To the reader: each result here is what a machine-learned model estimates the named functional would give, not a calculation or measurement. Some random noise has been added.

At the ML-HSE06 level, the neutral binding energy (referenced to the two isolated neutral defects, positive if pairing is favoured) for the nearest-neighbour configuration of the Ti_i defect and N at an interstitial site in GaP is about 3.52 eV.
The table lists the ML-r2SCAN work of separation after relaxation for an interface holding 12.0 atoms/nm² of Zr between Nb(110) and β-YF3-type YF3(010) (remark: not checked against measurements) as 0.6 J/m².
With ML-HSE06, the neutral-pair binding energy for Sn at a site normally held by Ga and an interstitial vanadium atom side by side in GaAs is 0.04 eV.
With the ML-r2SCAN functional, the segregation energy per dopant atom for an interstitial Zr atom located at the Si(001)/Hf3Si2 (U3Si2 type) boundary (remark: an idealized interface) works out to -2.3 eV.
[ML-r2SCAN] The work of adhesion (energy per area to part the interface into relaxed surfaces, leaving the impurity where the energy is lower) for Ru(0001)/B-ended aluminium diboride-type VB2(0001) with O at an areal density of 13.0 nm^-2 between film and substrate (remark: not checked against measurements) is 0.1 J/m².
